Approximate values from a learned model for real and hypothetical materials (not simulated directly):

Calculations on a (10-16)-oriented surface of lanthanum yttrium oxide La2YO3 (No. 164) with ML-r2SCAN yield a work function of 2.62 eV.

With an ML model of the study of a defect (r2SCAN+rVV10, against HSE06's band edges), we obtain for an interstitial Zn atom in Ge3BeTe4 (No. 31) (remark: further charges may be stable) an E_f(defect) at EF = (EV + EC)/2 for the most favorable chemical potentials of 2.28 eV.